At the ML-HSE06 + spin-orbit coupling level, the interface of InP0.5625As0.4375 with Al0.875Ga0.125As0.6875Sb0.3125, (001) orientation, at the in-plane lattice constant of GaAs0.3125Sb0.6875 (remark: this method failed a lab check) shows a valence band offset (InAs0.4375P0.5625 relative to Al0.875Ga0.125As0.6875Sb0.3125) of -0.19 eV.

At the ML-DFT (r2SCAN) level, Ga3Ni14Pd2Pt3 (space group P2/m, No. 10) shows a shear modulus of elasticity of 83 GPa.

At the ML-r2SCAN with HSE06 band edges level, AuSb2 on AlN(000-1) (remark: this method failed a lab check) shows an electron barrier height of 3.18 eV.

According to an ML model of a dielectric-dependent hybrid + spin-orbit coupling, the interface of β-In0.25Al0.75GaO3 with β-Al0.5In0.25Ga1.25O3, (−201) orientation, at the in-plane lattice constant of β-Al0.5Ga1.5O3 (remark: this method failed a lab check) has a valence band offset (β-Al0.75In0.25GaO3 relative to β-Al0.5In0.25Ga1.25O3) of -0.11 eV.